formula; symmetry; theory; effective hole mass for density of states calculations [m₀]
CoCr2PaO8; I-4m2; ML-r2SCAN meta-GGA; 5.0
Ba18CdTe10S6O3; C2/c; ML-r2SCAN+rVV10; 2.31